Properties predicted by machine learning for materials that may not exist (not simulated directly)

formula  symmetry  case  theory  result
Sn₂Sc₂Zn₃SiN₈  Pc, #7  (021) surface plane  ML-r²SCAN  E_vac − E_VBM 4.79 eV
K2Li14Hf3O14  Ima2  -  ML-r²SCAN  static dielectric constant 11.2